Neural-network predictions.

When Pt2Ag5Au4 (#10) is calculated with ML-DFT (r2SCAN), the predicted Eg is 0.00 eV.